{"formula": "Mg2Pt9Mn", "sg": "P4/mmm", "xc": "ML-r²SCAN", "bulk modulus (K) [GPa]": 211}